Estimates for ideal, clean interfaces

formula, method, remark, result
P63/mmc WB2(10-12) on Fm-3m NaBr(100), surrogate r²SCAN+rVV10, this method failed a lab check: work of separation, work of interfacial separation 0.64 J m⁻²
P6/mmm YCu5(10-10) covered by P63/mmc MnSb(10-11), surrogate r²SCAN+rVV10, -, work of interfacial separation 2.46 J m⁻²
P212121 BaGeO3(001) on I-42d AgInSe2(110), surrogate r²SCAN+rVV10, -, work of interfacial separation 0.45 J m⁻²
P63/mmc Os(0001) covered by P21/m Pt6Si5(001), surrogate r²SCAN+rVV10, -, work of interfacial separation 4.62 J m⁻²
Cmce BaSiN2(010) covered by R-3m PtCoO2(0001), surrogate r²SCAN+rVV10, this method failed a lab check: work of separation, work of interfacial separation 2.1 J m⁻²
P-3m1 Sm2O2Se(01-11) covered by Fm-3m HfN(100), surrogate r²SCAN+rVV10, this method failed a lab check: work of separation, work of interfacial separation 1.7 J m⁻²
Tl(0001)/Pd2Si(10−11), surrogate r²SCAN+rVV10, "this method has passed no lab check, and failed one on pairs that react", work of separation (WoS) 1.59 J m⁻²
I-42d ZnSiAs2(110) covered by Fm-3m LuS(100), surrogate r²SCAN+rVV10, this method failed a lab check: work of separation, work of interfacial separation 1.36 J m⁻²
P63/mmc Pt2Si3(0001) on P-3m1 La2O3(0001), surrogate r²SCAN+rVV10, this method failed a lab check: work of separation, work of interfacial separation 1.99 J m⁻²
I-42d CuAlS2(110) covered by P63/mmc CuS(0001), surrogate r²SCAN+rVV10, this method failed a lab check: work of separation, work of interfacial separation 0.84 J m⁻²
P6/mmm CoSn(20-21) on P63/mmc Ti2AlC(0001), surrogate r²SCAN+rVV10, -, work of interfacial separation 3.94 J m⁻²
F-43m InP(111)A covered by P6422 TaSi2(0001), surrogate r²SCAN+rVV10, this method failed a lab check: work of separation, work of interfacial separation 1.91 J m⁻²